- InAlAs$_{2}$(001)–Zr$_{3}$Ir interface: ML-r²SCAN interface energy -0.35 J/m²